Estimates for ideal, clean interfaces

Q: What does surrogate r2SCAN+rVV10 give for InTaO4(110) covered by Sr3BiN(110)?
A: The work of separation is 2 J/m².

Q: What does surrogate r2SCAN+rVV10 give for LaTe(100) covered by RuO2(110)?
A: The work of separation is 3.5 J/m².

Task: estimate the surrogate r2SCAN+rVV10 result for SrMg2As2(10-11) covered by monoclinic Ga2O3(100).
Answer: work of separation 0.65 J/m²

Q: What does surrogate r2SCAN+rVV10 give for HfGeO4(112) covered by Ti2N(110) (remark: this method failed a lab check: work of separation)?
A: The work of separation is 3.61 J/m².

Task: estimate the surrogate r2SCAN+rVV10 result for LiOH(001) covered by Lu2Ti2O7(100).
Answer: work of separation 0.75 J/m²

Task: estimate the surrogate r2SCAN+rVV10 result for TiRu(110) covered by WSi2(110).
Answer: work of separation 4.73 J/m²

Q: What does surrogate r2SCAN+rVV10 give for K2Te(111) covered by TiAlN2(001) [rock salt (100)] (remark: this method failed a lab check: work of separation)?
A: The work of separation is 0.36 J/m².

Q: What does surrogate r2SCAN+rVV10 give for MgPSe3(0001) covered by ScB2(0001) (remark: this method failed a lab check: work of separation)?
A: The work of separation is 2.66 J/m².

Q: What does surrogate r2SCAN+rVV10 give for Be(0001) covered by ScGe(010)?
A: The work of separation is 2.24 J/m².

Q: What does surrogate r2SCAN+rVV10 give for β-W(100) covered by Rh(110)?
A: The work of separation is 5.89 J/m².

Q: What does surrogate r2SCAN+rVV10 give for HfH2(101) covered by TaO2(101)?
A: The work of separation is 1.97 J/m².

Task: estimate the surrogate r2SCAN+rVV10 result for TlCl(100) covered by Ir(100) (remark: this method failed a lab check: work of separation).
Answer: work of separation 0.92 J/m²

Task: estimate the surrogate r2SCAN+rVV10 result for SiC(110) (F-43m) covered by PtIn2(110) (remark: this method failed a lab check: work of separation).
Answer: work of separation 2.33 J/m²

Q: What does surrogate r2SCAN+rVV10 give for ZnO(0001)A covered by AuSn(0001) (remark: this method failed a lab check: work of separation)?
A: The work of separation is 1.8 J/m².

Task: estimate the surrogate r2SCAN+rVV10 result for MgAl2C2(0001) covered by K2PtCl6(111).
Answer: work of separation 0.93 J/m²

Task: estimate the surrogate r2SCAN+rVV10 result for Pm-3m ZrIr3(110) on P-6m2 MoC(11-20).
Answer: work of separation 5.2 J/m²

Task: estimate the surrogate r2SCAN+rVV10 result for Cr2AlC(0001) covered by Co2MnSi(111).
Answer: work of separation 5.19 J/m²

Task: estimate the surrogate r2SCAN+rVV10 result for Ti5Te4(100) covered by Ni(100).
Answer: work of separation 1.71 J/m²

Task: estimate the surrogate r2SCAN+rVV10 result for Sn(110) covered by CuS2(100).
Answer: work of separation 0.74 J/m²

Q: What does surrogate r2SCAN+rVV10 give for PtS(001) covered by LaPb3(100) (remark: this method failed a lab check: work of separation)?
A: The work of separation is 1.55 J/m².

Task: estimate the surrogate r2SCAN+rVV10 result for R-3m RbSmO2(0001) on P42/mmc PtS(100).
Answer: work of separation 0.87 J/m²

Q: What does surrogate r2SCAN+rVV10 give for CaF2(110) covered by Pb2O3(100)?
A: The work of separation is 1.05 J/m².

Task: estimate the surrogate r2SCAN+rVV10 result for ScTaO4(110) covered by AgInTe2(110).
Answer: work of separation 0.48 J/m²

Q: What does surrogate r2SCAN+rVV10 give for YSe(100) covered by Ca(111)?
A: The work of separation is 0.83 J/m².